Neither calculated nor measured, every value below is a machine-learned model's estimate of what the named method would find. Some random noise has been added.

Surrogate HSE06 | a single Mn interstitial paired with Sc occupying one Ce site at nearest-neighbour distance in CeO2 (Fm-3m) | pairing energy (isolated neutral defects minus neutral pair, positive if bound) | about 2.0 eV
For Te occupying one Si site at the interface of Si(001) with an overlayer of Ga (remark: an idealized interface), the dopant segregation energy (best interface site relative to the semiconductor interior, negative if the interface is preferred) at the surrogate r2SCAN level of theory is -2.4 eV.
The entry for Os(0001) in contact with PtCoO2(01-12) (delafossite structure) across an interface containing C at a dose of 7.2e14 cm^-2 (remark: this method has passed no lab check, and failed one on pairs that react) records the surrogate r2SCAN+rVV10 relaxed work of separation as about 2.37 J/m2.
If surrogate HSE06 is used for an extra O atom on the monolayer directly beside S occupying one Se site in monolayer WSe2, the resulting association energy (energy released on pairing, with all species neutral) is 0.5 eV.
In the case of a layer of Sn(100) on a substrate of Mo-ended Mo2B(001) (CuAl2 structure) with C at an areal density of 2.7 nm^-2 sandwiched between them (remark: not checked against measurements), the work of adhesion (energy per area to part the interface into relaxed surfaces, leaving the impurity where the energy is lower) from surrogate r2SCAN is 2.1 J/m².
